Please note that all values here are machine-learned estimates of the indicated method's results, not actual calculations or measurements. Some random noise has been added.

The value we adopt for the ML-estimated r2SCAN segregation energy (best interface site versus semiconductor bulk, negative values favour pile-up) of an interface between EuSi2 and Ge(110) containing an interstitial Na atom (remark: an idealized interface) is -1.88 eV.
In this work, the best-site segregation energy for S on a host lattice site at the ZrSi/Si(110) interface (remark: an idealized interface) at the ML-estimated r2SCAN level is -2.34 eV.
The predicted best-site segregation energy for interstitial Mn in the interfacial region of ScB2/Si(100) (remark: an idealized interface), using ML-estimated r2SCAN, is -2.2 eV.
System: monolayer WSe2 containing substitutional Si on the Se site and the O-on-Se substitution as nearest neighbours; functional: ML-estimated HSE06; pair binding energy (neutral charge states, negative if unbound): about 0.05 eV.
[ML-estimated r2SCAN+rVV10] The film-substrate work of separation (including relaxation, with the impurity remaining on the surface where it is more stable) for an overlayer of Ir(001) on Na2O(111) with S at an areal density of 5.8 nm^-2 at the buried interface (remark: this method failed a lab check: a work of adhesion's change between two substrates) is about 0.8 J/m^2.
ML-estimated HSE06 puts the binding energy of the complex for neutral defects (positive if bound) for a vacancy of Ga next to Ni on Ga's site in wurtzite GaN (P63mc) at about 1.1 eV.
What does ML-estimated HSE06 give for the binding energy of the complex (isolated defects minus complex) for neutral defects of Sb on Ge's site next to interstitial H in zinc-blende SiGe (F-43m, an ordered alloy)? 0.48 eV.
Modelling a silicon–carbon defect pair (Si$_{O}$–C$_{i}$) in monoclinic hafnium(IV) oxide (P2$_1$/c) with ML-estimated HSE06, one finds that the association energy (neutral pair from neutral constituents, energy released on pairing) is about 3.2 eV.
As for a chromium dopant on a silicon site neighboring interstitial lithium in zinc blende Si0.5Ge0.5 (F-43m, atomically ordered alloy), the pair binding energy (energy released on pairing) for neutral pair from neutral constituents with ML-estimated HSE06 comes out at about 1.7 eV.
For the incremental interstitial binding energy for an interstitial Cr atom added to a single SbV defect in elemental silicon (Si) (remark: all defects neutral), the ML-estimated HSE06 value is 2.42 eV.
The predicted E_bind (neutral defects, positive = bound) for N-site S next to an interstitial H atom in h-BN, using ML-estimated HSE06, is 2.43 eV.
The ML-estimated HSE06 prediction for the association energy for neutral defects (energy released on pairing) of the (Mg_Ge + Y_Si) complex in zinc blende Si0.5Ge0.5 (No. 216, chemically ordered alloy) is 2.44 eV.
Modelling an overlayer of Os(0001) on ZnO(10-10) with 11.9 O atoms per square nanometre at the buried interface (remark: not checked against measurements) with ML-estimated r2SCAN, one finds that the interfacial work of separation is about 0.25 J/m^2.
The ML-estimated HSE06 number for the binding energy (positive if they attract) (between neutral defects) of a Ru–W defect pair (Ru<sub>Si</sub>–W<sub>Si</sub>) in silicon-I is 0.99 eV.
